Estimated by a model fitted to DFT

When Cr(i) carrying total charge 0 in HfZrO4 (ordered ferroelectric) is calculated with ML-estimated HSE06, the long-range migration barrier is 2.1 eV.